I41/amd HfSiO4(101) on P42/mnm SnO2(100)
functional: ML-r²SCAN+rVV10 with HSE06 band edges
CBM of HfSiO4 relative to SnO2: 5.5 eV

cubic PbTiO3 (100) on top of cubic GaN (111)A
functional: ML-r²SCAN+rVV10 with HSE06 band edges
CBM of PbTiO3 relative to GaN: -0.3 eV

cubic K2SiF6 (111) on top of trigonal MgI2 (0001), coincidence cell 2
functional: ML-r²SCAN+rVV10 with HSE06 band edges
CBM of K2SiF6 relative to MgI2: 3.2 eV

hexagonal CuScO2 (11-20) on top of monoclinic AlGa3N4 (010) [wurtzite (11-20)]
functional: ML-r²SCAN+rVV10 with HSE06 band edges
CBM of CuScO2 relative to AlGa3N4: 0.5 eV

P63mc CdS(10-10) on P63/mmc MoSe2(0001)
functional: ML-r²SCAN+rVV10 with HSE06 band edges
CBM of CdS relative to MoSe2: -0.2 eV

P-43m Cu3VSe4(110) on P63/mmc MoSe2(0001), fit 2
functional: ML-r²SCAN+rVV10 with HSE06 band edges
CBM of Cu3VSe4 relative to MoSe2: 0.9 eV

cubic AlAs (110) on top of rhombohedral Ga2O3 (01-12)
functional: ML-r²SCAN+rVV10 with HSE06 band edges
CBM of AlAs relative to Ga2O3: 0.7 eV

Pnnm OsSb2(010) on P21/c Ba2TiO4(001)
functional: ML-r²SCAN+rVV10 with HSE06 band edges
CBM of OsSb2 relative to Ba2TiO4: -3.4 eV